Machine-learning estimates, not calculations

When substitutional N on the O site in the first coordination shell of a single Cu atom replacing Ge in rutile GeO2 is calculated with estimated HSE06, the complex binding energy for total charge +2 is 4.05 eV.
We ran surrogate HSE06 on the Al_Mo-Ga_S pair in bulk 2H-MoS2 and found that its binding energy of the pair in charge state -1 is 1.15 eV.
When the Li_Al-W_Al pair in α-Al2O3 is calculated with surrogate HSE06, the binding energy (positive if they attract) (Li_Al(-2) + W_Al(+2) → Li_Al–W_Al(0)) is 2 eV.
We ran ML-HSE06 on a nearest-neighbor pair of Hf replacing a La atom and Hf at a La site in hexagonal La2O3 (P-3m1) and found that its reaction energy gain for Hf_La(+1) + Hf_La(+1) → Hf_La–Hf_La(+2) is 0.28 eV.
When In on C's site next to interstitial Li in diamond is calculated with ML-HSE06, the binding energy with pair and constituents neutral is 5.53 eV.
When the complex formed by In on the Ga site and vanadium at an interstitial site in zincblende GaAs is calculated with estimated DFT-HSE06, the binding energy (positive if they attract) (In_Ga(0) + vanadium_i(0) → In_Ga–vanadium_i(0)) is 0.09 eV.
We ran ML-predicted HSE06 on one Mn atom in an interstitial position directly beside Ti at a site normally held by Hf in monoclinic HfO2 and found that its charge-conserving binding energy for Ti_Hf(0) + Mn_i(+5) → Ti_Hf–Mn_i(+5) is 0.78 eV.
When the W_Al substitutional defect next to the La_Al substitutional defect in wurtzite AlN is calculated with estimated HSE06, the pair binding energy (La_Al(0) + W_Al(+1) → La_Al–W_Al(+1)) is 0.29 eV.
When the C_i defect with one Y atom in place of a host W atom as its nearest neighbour in tungstenite (WS2) (P63/mmc) is calculated with ML-estimated HSE06, the complex binding energy, Y_W(-1) + C_i(+2) → Y_W–C_i(+1) is 1.81 eV.
When As occupying one Hf site directly beside one F atom in an interstitial position in HfZrO4 (Pc) (an ordered alloy) is calculated with estimated HSE06, the stabilization energy of the pair in As_Hf(-1) + F_i(-1) → As_Hf–F_i(-2) is 0.32 eV.
When a complex of silver in place of one indium atom and a Ca_Zn substitution in InGaZnO4 (P2/m) (an ordered alloy) is calculated with ML-predicted HSE06, the defect-pair binding energy for Ag_In(0) + Ca_Zn(0) → Ag_In–Ca_Zn(0) is 0.16 eV.
When interstitial manganese beside substitutional phosphorus on the oxygen sublattice in cuprite Cu2O is calculated with ML-estimated HSE06, the neutral complex dissociation energy is 1.96 eV.
We ran ML-predicted HSE06 on In substituting for Ca and B occupying one Ca site side by side in fluorite CaF2 and found that its energy lowering upon pairing, B_Ca(-2) + In_Ca(-1) → B_Ca–In_Ca(-3) is 0.73 eV.
When C on O's site next to S on O's site in litharge-type SnO is calculated with ML-HSE06, the fixed-charge binding energy for C_O(+4) + S_O(0) → C_O–S_O(+4) is 0.52 eV.
We ran ML-estimated HSE06 on a nearest-neighbor pair of an extra, interstitial manganese atom and molybdenum in place of one carbon atom in 4H-SiC (P63mc) and found that its binding energy of the pair in charge state +1 is 1.17 eV.
We ran ML-predicted HSE06 on interstitial Cl beside Fe on the W site in 2H-WSe2 (P63/mmc) and found that its neutral complex dissociation energy is 0.48 eV.